Compound; Symmetry; Functional; Bulk modulus B_0 [GPa]
Mg4Mn2CuAg2; P6/mmm; ML-r²SCAN; 67
Ti6ZrHfN8; Fm-3m, No. 225; ML-r²SCAN; 285
BiSnCa2N; P4mm, No. 99; ML-r²SCAN; 47.6
InPbMgNaSe4; Imma, No. 74; ML-r²SCAN; 53